ML-r2SCAN+rVV10 predicts that Te0.58Hf0.24Ti0.18O2 glass (remark: a learned potential made the glass) has an elastic modulus (E) of 64 GPa.
ML-r2SCAN+rVV10 gives B0.38Hf0.36Al0.26O1.68 glass (remark: a learned potential made the glass) an elastic modulus (E) of 110 GPa.
ML-r2SCAN+rVV10 gives Sc0.81Zr0.19O1.59 glass (remark: a learned potential made the glass) an elastic modulus (E) of 140 GPa.
ML-r2SCAN+rVV10 predicts that amorphous Sn53In35Al12 oxide (remark: a learned potential made the glass) has an elastic modulus (E) of 124 GPa.
ML-r2SCAN+rVV10 gives Se0.42Te0.3Ge0.28 glass (remark: a learned potential made the glass) an elastic modulus (E) of 17.3 GPa.
ML-r2SCAN+rVV10 gives amorphous Si63C24N13 at 2.251 g/cm³ (remark: a learned potential made the glass) an elastic modulus (E) of 132 GPa.
ML-r2SCAN+rVV10 predicts that Nb0.33Se0.26Sb0.25Te0.16 glass (remark: a learned potential made the glass) has an elastic modulus (E) of 49.4 GPa.
ML-DFT-r2SCAN gives glassy Mn0.58B0.22Si0.13Co0.07 (remark: a learned potential made the glass; the modulus is about 15% above a fully relaxed glass's) an elastic modulus (E) of 164 GPa.